# Approximate values from a learned model for possibly hypothetical materials (not calculations)

crystal & theory & remark & valence band offset ΔE_v (positive if lower in the second layer) [eV] \\
\hline
junction between AlP0.8125As0.1875 and Ge, strained to AlAs (001) & ML-HSE06 + SOC & this method failed a lab check & -1.43 \\
junction between Hg0.3125Mg0.6875S0.5Te0.5 and In0.25Al0.75As0.1875Sb0.8125, strained to InP (001) & ML-HSE06 + SOC & this method failed a lab check & -1.09 \\